Machine-learning estimates for materials that may not exist (not calculations):

[ML-DFT-r2SCAN] CsSi3BP4 (Pbcm): predicted least direct gap slope with log volume = 1.25 eV
[ML-r²SCAN+rVV10] Cs3SmP2S8 (P2_1) (remark: 4f levels left out): predicted least direct gap slope with log volume = 1.31 eV
[ML-DFT-r2SCAN] TlNd2CuTe4 (Cmcm) (remark: 4f levels left out): predicted least direct gap slope with log volume = 2.14 eV
[ML-r²SCAN+rVV10] SrCa6Te2Se5 (P3m1): predicted least direct gap slope with log volume = 1.78 eV
[ML-DFT-r2SCAN] H7C7O (Cm): predicted least direct gap slope with log volume = 0.99 eV
[ML-DFT-r2SCAN] MgTiWS6 (P-31c): predicted least direct gap slope with log volume = 1.57 eV
[ML-r²SCAN+rVV10] Pt(NI3)2F2 (P-1): predicted least direct gap slope with log volume = 1.48 eV
[ML-r²SCAN+rVV10] RbAgPdSe2 (P312): predicted least direct gap slope with log volume = -0.15 eV
[ML-DFT-r2SCAN] Ag2N4O11 (C2/m): predicted least direct gap slope with log volume = 0.88 eV
[ML-DFT-r2SCAN] Zr3Sb2(PO4)6 (R3): predicted least direct gap slope with log volume = -1.85 eV
[ML-DFT-r2SCAN] Mn3(OH)2Cl4 (P2_1/c): predicted least direct gap slope with log volume = 1.33 eV
[ML-r²SCAN+U] NiFe3O6 (P2_1): predicted least direct gap slope with log volume = 0.58 eV